Surrogate-model predictions for known or invented materials (not first-principles results).

Q: What does ML-DFT-r2SCAN give for Zn10Mg2Hf3O18 in P3, #143?
A: The electron effective mass m* is 0.3 m_e.

Q: What does ML-r2SCAN+rVV10 give for In6ErCsCl18 in P-31c, #163?
A: The electron effective mass m* is 1.0 m_e.

Task: estimate the ML-r2SCAN+U result for NaFe(CO3)2 in R-3.
Answer: electron effective mass m* 13 m_e

Q: What does ML-DFT-r2SCAN give for Ba6Gd2Se3O18 in Immm?
A: The electron effective mass m* is 0.7 m_e.

Task: estimate the ML-r2SCAN+U result for MgMo2O2(PO4)2 in P-1.
Answer: electron effective mass m* 2.0 m_e

Q: What does ML-r2SCAN+U give for Cd2FeNbO6 in R3?
A: The electron effective mass m* is 6 m_e.

Task: estimate the ML-DFT-r2SCAN result for Ta2MgRb2O7 in P2/m, #10.
Answer: electron effective mass m* 0.7 m_e

Task: estimate the ML-r2SCAN+rVV10 result for Fr2FBr7 in P-1, #2.
Answer: electron effective mass m* 1.4 m_e

Q: What does ML-r2SCAN+rVV10 give for C14H18N4O4S2 in P-1, #2?
A: The electron effective mass m* is 5 m_e.

Task: estimate the ML-r2SCAN+rVV10 result for Ag2SnGeB2Se8 in R3.
Answer: electron effective mass m* 0.3 m_e

Task: estimate the ML-DFT-r2SCAN result for TlSi3O7H in P212121, #19.
Answer: electron effective mass m* 1.2 m_e

Task: estimate the ML-r2SCAN+rVV10 result for C18H14Cl2PdS2 in P-1, #2.
Answer: electron effective mass m* 7 m_e

Q: What does ML-DFT-r2SCAN give for Ca4GeN4 in P21/c, #14?
A: The electron effective mass m* is 0.4 m_e.

Task: estimate the ML-r2SCAN+rVV10 result for C8H8Cl2O4S in P-1, #2.
Answer: electron effective mass m* 6 m_e

Task: estimate the ML-r2SCAN, over all directions result for In2S5 in C2/c, #15.
Answer: electron effective mass m* 0.4 m_e

Q: What does ML-HSE06 with spin-orbit coupling where it matters, over all directions give for Cs5Na5Np2S10 in R-3m?
A: The electron effective mass m* is 6 m_e.

Q: What does ML-DFT-r2SCAN give for Sr2YTaN4 in P2/m?
A: The electron effective mass m* is 0.3 m_e.

Q: What does ML-r2SCAN+rVV10, without spin-orbit coupling, over all directions give for ZnCu2Cl4 in I-42m, #121?
A: The electron effective mass m* is 0.4 m_e.

Task: estimate the ML-DFT-r2SCAN result for Li2C2 in Cmce, #64.
Answer: electron effective mass m* 0.6 m_e

Task: estimate the ML-r2SCAN+rVV10 result for ThO2 in P42/mnm, #136.
Answer: electron effective mass m* 0.7 m_e

Q: What does ML-r2SCAN+rVV10 give for C20H17GeO2 in P1, #1?
A: The electron effective mass m* is 6 m_e.

Task: estimate the ML-r2SCAN+rVV10 result for YBi3As4O16 in P-4, #81.
Answer: electron effective mass m* 1.1 m_e

Q: What does ML-r2SCAN+rVV10 give for TbAsC2S6 in I-4, #82?
A: The electron effective mass m* is 1.8 m_e.

Q: What does ML-r2SCAN+rVV10 give for GeSe in R3m, #160?
A: The electron effective mass m* is 0.20 m_e.

Q: What does ML-DFT-r2SCAN give for Al2CoAgO4 in P-6m2, #187?
A: The electron effective mass m* is 0.9 m_e.

Q: What does ML-r2SCAN+rVV10 give for C3H10Br3NSn in P21, #4?
A: The electron effective mass m* is 0.8 m_e.

Q: What does ML-r2SCAN+rVV10 give for S11H17FP8O3 in P-1, #2?
A: The electron effective mass m* is 4 m_e.

Task: estimate the ML-r2SCAN+U result for MoZnF5 in C2/c, #15.
Answer: electron effective mass m* 0.7 m_e

Q: What does ML-r2SCAN+rVV10 give for Ca10SiGeP4 in Pnnm?
A: The electron effective mass m* is 0.5 m_e.

Task: estimate the ML-HSE06 with spin-orbit coupling where it matters, over all directions result for Mo2MgO7 in C2, #5.
Answer: electron effective mass m* 4 m_e

Task: estimate the ML-r2SCAN+rVV10 result for C4H8Br2N4 in P21/c, #14.
Answer: electron effective mass m* 4 m_e

Task: estimate the ML-r2SCAN+rVV10 result for NpSr2Rb3Se6 in C2/m, #12.
Answer: electron effective mass m* 4 m_e